Estimates from a network trained on simulations for possibly hypothetical materials (not calculations).

[ML-r²SCAN+rVV10] orthorhombic ordered Cs0.5Rb0.5Li2Sb (Pmm2, #25): hole mass = 0.49 m_e
[ML-r²SCAN+U] monoclinic BiMn2Zr2Ca2O12 (P2_1/m, #11): hole mass = 3.21 m_e
[ML-r²SCAN+rVV10, without spin-orbit coupling, averaged at 300 K, over all directions] monoclinic GeMo2O8 (P2/c, #13): mean hole mass = 3.3 mₑ
[ML-r²SCAN+rVV10] rhombohedral BeCa3Br8 (R-3m, #166): hole mass = 1.83 m_e